Estimates, from a fitted model

ML-estimated high-frequency permittivity:
MnBi0.09Sb1.91Te4: 30.2
TeBr: 9.1
barium copper iron oxide (Ba2Cu2Fe12O22): 5.5
Zn2.97Sb0.05Cd0.03S0.98: 9.7
ZrTl3Sb2IBr6: 6.7
Li2Cu0.955Cr0.0237S0.0063O2: 3.68
mercury tungsten oxide (Hg2W3O8): 5.8
AgGaSiO4: 2.83
barium magnesium manganese selenide (Ba2Mg2Mn12Se22): 8.8
magnesium beryllium antimonide (Mg0.1Be0.9Sb2): 15.1
sodium cadmium selenide (Na2Cd2Se3): 5.4
Sm2CuS4: 7.7
calcium titanium cadmium oxide (CaTi4Cd3O12): 5.5
Hg3Se2P2: 10.2
barium tungsten sulfide (Ba3WS6): 5.6
gadolinium lanthanum fluoride (Gd0.25La0.75F3): 2.51